MgW2O7 (space group No. 14), (100) surface | ML-r2SCAN | filled surface states above valence top: 0.294 eV